Machine-learning estimates, not calculations

Crystal  Space group  Case  Method  Result
GaSb  -  -2 state of interstitial N atoms, zinc-blende  ML-estimated r2SCAN  kinetic barrier to long-range diffusion 1.13 eV
3C-SiC  -  +4 state of Si-site Zr with an adjacent Si vacancy  surrogate r2SCAN  long-range migration barrier 4.51 eV
Si  Fd-3m  vacancy-mediated platinum diffusion, diamond-cubic, on Si's site, paired with a vacancy of Si, charge 0  ML-predicted HSE06  long-range migration barrier 1.45 eV
Al2O3  R-3c  iron hopping via vacancies, corundum, on Al's site, paired with a vacancy of Al, charge -2  estimated r2SCAN  kinetic barrier to long-range diffusion 2.57 eV
GeO2  -  B in interstitial configuration carrying total charge +3, α-quartz  estimated r2SCAN  migration barrier 0.75 eV
In0.5Ga0.5As, with In and Ga in alternate (001) planes (the real alloy is mostly random)  -  interstitial H with charge -1  ML-predicted HSE06  migration enthalpy 0.75 eV
MgO  -  O-site Cl with an adjacent O vacancy with charge +3, rock-salt  ML-estimated r2SCAN  migration barrier 2.44 eV
InP  F-43m  Pd interstitial [+2], zinc-blende  ML-predicted HSE06  migration energy 0.85 eV
ZrO2  P21/c  vacancy-mediated silicon diffusion, monoclinic, on O's site, paired with a vacancy of O, charge 0  surrogate HSE06  migration barrier 2.62 eV
WSe2  -  Be on interstitial sites in charge state 0, bulk 2H  estimated r2SCAN  hopping barrier for long-range diffusion 1.05 eV
BN  P63/mmc  Ge interstitial in the +1 charge state, hexagonal  ML-r2SCAN  long-range migration barrier 0.34 eV
YOF  R-3m  Ti interstitial with charge +3, rhombohedral  estimated r2SCAN  kinetic barrier to long-range diffusion 2.11 eV